These calculated values have been blurred a little, so none is exact

approximate HSE run on MgO (Fm-3m), B on Mg's site next to Li on Mg's site finished: transition level ε(0/1−) measured from the VBM = 6.21 eV
approximate HSE run on 4H-SiC (P63mc), C on Si's site next to interstitial O (remark: C_Si–O_i(+3) can rearrange into a lower defect; the host may rearrange around C_Si–O_i(+3); C_Si–O_i(+1) can rearrange into a lower defect; C_Si–O_i can rearrange into a lower defect) finished: transition level ε(3+/1+) measured from the VBM = -0.03 eV
approximate HSE run on 2H-tungsten diselenide, H_i-Mo_W pair finished: transition level ε(1+/0) measured from the VBM = 0.27 eV
approximate HSE run on wurtzite GaN (P63mc), As on N's site next to Mg on Ga's site (remark: As_N–Mg_Ga(+3) has rearranged away from the named sites; As_N–Mg_Ga can rearrange into a lower defect) finished: transition level ε(3+/0) measured from the VBM = 0.45 eV